Output of a DFT surrogate for materials that may not exist (not simulated directly):

Cu3BaGe2 in R3 by ML-r²SCAN => imaginary relative permittivity (2nk) at 633 nm 18
AuMnGe in F-43m by ML-r²SCAN => imaginary relative permittivity (2nk) at 633 nm 8
Rh2AlSn8 in P4/mmm by ML-r²SCAN => imaginary relative permittivity (2nk) at 633 nm 31
CuAu5Ti2 in I4/mmm by ML-r²SCAN => imaginary relative permittivity (2nk) at 633 nm 17